Approximate values from a learned model (not simulated directly)

With ML-HSE06 + SOC, we obtain for the AlAs0.8125Sb0.1875/Zn0.1875Mg0.8125Se heterojunction on InP(001) (remark: this method failed a lab check) a hole barrier from the first layer into the second layer of 1.63 eV.
Calculations on GaAs0.625P0.375/Ge on GaAs(001) with ML-HSE06 + SOC (remark: this method failed a lab check) yield a hole barrier from the first layer into the second layer of -0.67 eV.
With ML-HSE06 + SOC, we obtain for the In0.5Ga0.5As0.8125P0.1875/AlAs0.1875P0.8125 heterojunction on Al0.1875Ga0.8125P(110) (remark: this method failed a lab check) a hole barrier from the first layer into the second layer of 1.28 eV.
With ML-HSE06 + SOC, we obtain for In0.125Ga0.875As/In0.4375Al0.5Ga0.0625P on GaAs(001) (remark: this method failed a lab check) a hole barrier from the first layer into the second layer of 0.82 eV.
Calculations on the In0.125Ga0.875As0.375Sb0.625/In0.875Ga0.125As0.1875P0.8125 heterojunction on InP(001) with ML-HSE06 + SOC (remark: this method failed a lab check) yield a hole barrier from the first layer into the second layer of 0.89 eV.
Calculations on the In0.75Al0.25P/In0.75Ga0.25As0.3125P0.6875 heterojunction on In0.625Ga0.375As0.4375P0.5625(001) with ML-HSE06 + SOC (remark: this method failed a lab check) yield a hole barrier from the first layer into the second layer of -0.30 eV.
Calculations on the Zn0.25Cd0.75Se/In0.4375Al0.5625As heterojunction on InP(110) with ML-HSE06 + SOC (remark: this method failed a lab check) yield a hole barrier from the first layer into the second layer of -0.56 eV.
Calculations on the GaAs0.0625Sb0.9375/AlAs0.25Sb0.75 heterojunction on InP(001) with ML-HSE06 + SOC (remark: this method failed a lab check) yield a hole barrier from the first layer into the second layer of 0.62 eV.
With ML-HSE06 + SOC, we obtain for the In0.25Al0.1875Ga0.5625As/InP heterojunction on Ge(110) (remark: this method failed a lab check) a hole barrier from the first layer into the second layer of 0.27 eV.
Calculations on the Ge/AlAs0.8125P0.1875 heterojunction on GaAs0.75Sb0.25(001) with ML-HSE06 + SOC (remark: this method failed a lab check) yield a hole barrier from the first layer into the second layer of 1.23 eV.
Calculations on In0.3125Ga0.6875As0.125Sb0.875/InP on InP(110) with ML-HSE06 + SOC (remark: this method failed a lab check) yield a hole barrier from the first layer into the second layer of 1.36 eV.
Calculations on the In0.375Al0.625As/In0.125Ga0.875As0.8125P0.1875 heterojunction on InP(001) with ML-HSE06 + SOC (remark: this method failed a lab check) yield a hole barrier from the first layer into the second layer of -0.40 eV.
Calculations on the GaAs0.6875Sb0.3125/In0.1875Al0.375Ga0.4375As heterojunction on AlAs(110) with ML-HSE06 + SOC (remark: this method failed a lab check) yield a hole barrier from the first layer into the second layer of 0.60 eV.
Calculations on the Al0.3125Ga0.6875Sb/In0.8125Al0.0625Ga0.125As heterojunction on InP(001) with ML-HSE06 + SOC (remark: this method failed a lab check) yield a hole barrier from the first layer into the second layer of 0.68 eV.
Calculations on In0.125Al0.1875Ga0.6875N/Al0.4375Ga0.5625N on GaN(0001) with ML-HSE06 + SOC (remark: this method failed a lab check) yield a hole barrier from the first layer into the second layer of 0.31 eV.
Calculations on the In0.3125Ga0.6875As/Cd0.375Mg0.625S0.75Se0.125Te0.125 heterojunction on GaAs(001) with ML-HSE06 + SOC (remark: this method failed a lab check) yield a hole barrier from the first layer into the second layer of 1.31 eV.
With ML-HSE06 + SOC, we obtain for In0.4375Ga0.5625Sb/MgS0.4375Te0.5625 on AlSb(001) (remark: this method failed a lab check) a hole barrier from the first layer into the second layer of 1.72 eV.
Calculations on the InAs0.3125P0.6875/InP heterojunction on InAs0.8125P0.1875(110) with ML-HSE06 + SOC (remark: this method failed a lab check) yield a hole barrier from the first layer into the second layer of 0.11 eV.
With ML-HSE06 + SOC, we obtain for In0.25Ga0.75As0.625P0.375/InSb on In0.125Al0.875As(001) (remark: this method failed a lab check) a hole barrier from the first layer into the second layer of -1.42 eV.
Calculations on the In0.875Ga0.125P/In0.0625Al0.9375P0.0625Sb0.9375 heterojunction on GaSb(001) with ML-HSE06 + SOC (remark: this method failed a lab check) yield a hole barrier from the first layer into the second layer of -0.39 eV.
With ML-HSE06 + SOC, we obtain for the Al0.625Ga0.375As0.125Sb0.875/Al0.5Ga0.5Sb heterojunction on GaAs(001) (remark: this method failed a lab check) a hole barrier from the first layer into the second layer of -0.15 eV.
Calculations on the CdTe/Cd0.3125Mg0.6875S0.125Te0.875 heterojunction on Cd0.5625Mg0.4375Te(001) with ML-HSE06 + SOC (remark: this method failed a lab check) yield a hole barrier from the first layer into the second layer of 0.44 eV.
With ML-HSE06 + SOC, we obtain for the Cd0.5Mg0.5S0.625Te0.375/CdSe heterojunction on InP(001) (remark: this method failed a lab check) a hole barrier from the first layer into the second layer of 0.21 eV.
With ML-HSE06 + SOC, we obtain for GaSb/In0.75Al0.25As0.4375P0.5625 on InAs(001) (remark: this method failed a lab check) a hole barrier from the first layer into the second layer of 0.78 eV.